Predictions of a model fitted to DFT for real and hypothetical materials (not first-principles results).

Calculations on Rb2NpI4Br2 (C2/m, no. 12) with ML-r²SCAN+rVV10 yield an effective mass of electrons of 12.4 m_0.

Calculations on LiNbO3 (Cmcm) with ML-HSE06 with spin-orbit coupling where it matters, over all directions yield an effective mass of electrons of 0.57 m_0.

With ML-DFT (r2SCAN), we obtain for CsIrPoO6 (P312, no. 149) an effective mass of electrons of 4.3 m_0.

Calculations on AgZnInTe3 (Cm, no. 8) with ML-r²SCAN+rVV10 yield an effective mass of electrons of 0.089 m_0.

With ML-r²SCAN+rVV10, we obtain for LaBiOSe2 (P4/nmm, no. 129) an effective mass of electrons of 0.178 m_0.

With ML-DFT (r2SCAN), we obtain for Mg2(PO4)Cl (Pna21, no. 33) an effective mass of electrons of 0.45 m_0.

Calculations on BaMnWF11 (I4/mmm) with ML-r²SCAN+U+rVV10 yield an effective mass of electrons of 9.1 m_0.

Calculations on SrLiCd2BiO5 (P-31m, no. 162) with ML-DFT (r2SCAN) yield an effective mass of electrons of 0.54 m_0.

Calculations on Cs2HfSBr4 (P4/mmm, no. 123) with ML-r²SCAN+rVV10 yield an effective mass of electrons of 1.01 m_0.

Calculations on Zn9Po2Te4Se3 (P-421m, no. 113) with ML-r²SCAN+rVV10 yield an effective mass of electrons of 0.114 m_0.

Calculations on SrAl2As2 (P2/m, no. 10) with ML-r²SCAN, without spin-orbit coupling, over all directions yield an effective mass of electrons of 0.36 m_0.

With ML-DFT (r2SCAN), we obtain for SrCdPdO3 (Imm2, no. 44) an effective mass of electrons of 0.59 m_0.

Calculations on Ca2AcFeO6 (P-1) with ML-DFT (r2SCAN) yield an effective mass of electrons of 2.09 m_0.

With ML-DFT (r2SCAN), we obtain for K2RuOF4 (Immm, no. 71) an effective mass of electrons of 5.6 m_0.

With ML-r²SCAN+U, we obtain for K6PuO6 (R-3) an effective mass of electrons of 29 m_0.

With ML-r²SCAN+rVV10, we obtain for magnesium indium sulfide (R-3m, no. 166) an effective mass of electrons of 0.216 m_0.